Approximate values from a learned model for materials that may not exist.

ML-DFT-r2SCAN run on CuMo3Te6 (space group P3m1) finished: plasma energy ħω_p (r2SCAN) = 1.5 eV
ML-DFT-HSE06 run on BaCrO4(001) slab (space group Pnma), from the bulk band edges finished: VBM depth below vacuum = 8.4 eV
ML-r²SCAN and r²SCAN+rVV10 run on B (space group P-1) finished: ion-clamped dielectric constant = 10
ML-DFT-r2SCAN run on BaCdO2(21-34) slab (space group R-3m), from the bulk band edges finished: VBM depth below vacuum = 3.8 eV
ML-DFT-r2SCAN run on a-Si0.118B0.303C0.579:H (24 at.% H, ρ = 1.457 g/cm³) (remark: a learned potential made the glass) finished: zero-frequency dielectric constant = 6.0
ML-DFT-r2SCAN run on Ca5GdGeSbN2(010) slab (space group Pmmm) finished: surface energy γ = 0.9 J/m^2
ML-r²SCAN with HSE06 band edges run on film of YIr on GaP(001) (remark: this method failed a lab check) finished: ΦBn = 0.9 eV
an ML model of a dielectric-dependent hybrid + spin-orbit coupling run on Ca0.5Pb0.5SnO3/NaNbO3 on LaAlO3(001) (remark: this method failed a lab check) finished: Ev(Ca0.5Pb0.5SnO3) - Ev(NaNbO3) = 1.2 eV
ML-r²SCAN+rVV10 with HSE06 band edges run on Ba3La2Sb4 (space group R3), barium-site vacancy (V(Ba)), in the growth limit that most favours this defect (remark: further charges may be stable) finished: formation energy for EF in the middle of the band gap = 1.6 eV
ML-HSE06 + spin-orbit coupling run on In0.0625Al0.8125Ga0.125As0.3125Sb0.6875/In0.3125Al0.6875As heterostructure on InP(110) (remark: this method failed a lab check) finished: Ec(In0.3125Al0.6875As) - Ec(In0.0625Al0.8125Ga0.125As0.3125Sb0.6875) = -0.1 eV
ML-DFT-HSE06 run on Y2(CN2)3 (space group R-3c), boron incorporated on the nitrogen sublattice (B(N)) (remark: further charges may be stable) finished: (+/0) CTL above the VBM = 2.2 eV
ML-DFT-r2SCAN run on La2PbMoO8 (space group I-4) finished: static relative permittivity = 22
ML-DFT-r2SCAN run on LiRhIr2 (space group Imm2) finished: B0 = 245 GPa
ML-r²SCAN+rVV10 with HSE06 band edges run on AsPS4 (space group P-1), S on As's site, in the growth that favours it most (remark: further charges may be stable) finished: formation energy for EF in the middle of the band gap = 0.9 eV
ML-DFT-r2SCAN run on Sn(10-12) slab (space group P63/mmc) finished: surface energy γ = 0.6 J/m^2
ML-HSE06 + spin-orbit coupling run on Hg0.3125Mg0.6875S0.5Te0.5/Al0.875Ga0.125As0.75Sb0.25 on InAs(001) (remark: this method failed a lab check) finished: Ec(Al0.875Ga0.125As0.75Sb0.25) - Ec(Hg0.3125Mg0.6875S0.5Te0.5) = 0.3 eV
ML-DFT-r2SCAN run on La6AlSb2 (space group C2) finished: modulus of rigidity (G) = 22 GPa
ML-HSE06 + spin-orbit coupling run on Zn0.875Cd0.125S0.3125Se0.6875/AlAs heterostructure on In0.5Al0.5P(001) (remark: this method failed a lab check) finished: Ec(AlAs) - Ec(Zn0.875Cd0.125S0.3125Se0.6875) = 0.3 eV
ML-r²SCAN with HSE06 band edges run on ErAu2 on β-Ga2O3(100) (remark: this method failed a lab check; 4f levels left out) finished: ΦBn = 0.1 eV
ML-DFT-r2SCAN run on Ni–Y–Nb–Si amorphous alloy (63 at.% Ni, 8 at.% Y, 5 at.% Nb and 24 at.% Si) (remark: a learned potential made the glass) finished: formation energy per atom (E_form) = -0.4 eV per atom
ML-DFT-PBEsol run on Y2Rh3Ga9 (space group Cmcm) finished: B0 = 129 GPa
ML-DFT-HSE06 run on Mg3ZnSe4 (space group P-43m), zinc-on-selenium antisite defect (Zn(Se)) (remark: further charges may be stable) finished: (0/−) CTL above the VBM = 3.2 eV
ML-DFT-HSE06 run on K3Sc3HfS8 (space group R-3m) finished: estimated band gap = 2.6 eV
an ML model of the study of a defect (r²SCAN, against HSE06's band edges) run on Zn2SiO4 (space group I-42d), gallium incorporated on the silicon sublattice (Ga(Si)) (remark: further charges may be stable) finished: defect formation enthalpy at mid-gap EF under the growth conditions most favourable to the defect = 1.6 eV